Estimates from a network trained on simulations for known or invented materials:

GeTeSe4(001) surface (I-4, No. 82), from the bulk band edges / ML-r2SCAN meta-GGA / VBM depth below vacuum: 5.66 eV
Ru (0001)/ML WSe2 contact / ML-r²SCAN+rVV10 with HSE06 band edges (remark: this method failed a lab check) / Schottky barrier to the conduction band: 0.84 eV
intermetallic Pt4ZnGa (Pmm2, No. 25) / ML-r2SCAN meta-GGA / Drude plasma energy ħΩ_p: 4.91 eV
In0.5625Ga0.4375As/MgSe0.9375Te0.0625, pseudomorphic on GaSb(001) / ML-HSE06 with spin–orbit coupling (remark: this method failed a lab check) / hole barrier from In0.5625Ga0.4375As into MgSe0.9375Te0.0625: 1.50 eV
CrSi3 (P6222), neutral Cr vacancy, Cr-rich / ML-r2SCAN meta-GGA / formation energy E_f: 2.71 eV
non-crystalline Ge16Si27S57 / ML-HSE06 hybrid DFT (remark: a learned potential made the glass) / predicted energy gap excluding band tails: 2.86 eV
intermetallic Ru2TaIn(100) surface (Fm-3m, No. 225) / ML-r2SCAN meta-GGA / vacuum work function: 3.57 eV
Sr5Cu10B5Te8Se12 (P3m1, No. 156) / ML-r2SCAN meta-GGA / bulk elastic modulus: 49.6 GPa
Nb4N5 on ZnO(000-1) / ML-r²SCAN with HSE06 band edges (remark: this method failed a lab check) / Schottky barrier to the conduction band: 0.17 eV
amorphous Ge18Sb19S43Se20 / ML-r²SCAN+D3 (remark: a learned potential made the glass) / predicted energy gap excluding band tails: 2.06 eV
trigonal Cs2PtC2 (10-10) deposited on cubic GaN (100) / ML-r²SCAN+rVV10 with HSE06 band edges / hole barrier from Cs2PtC2 into GaN: 1.81 eV
tetragonal TaO2 (100)/orthorhombic InSbS3 (001) / ML-r²SCAN+rVV10 with HSE06 band edges (remark: this method failed a lab check) / Schottky barrier to the conduction band: 0.15 eV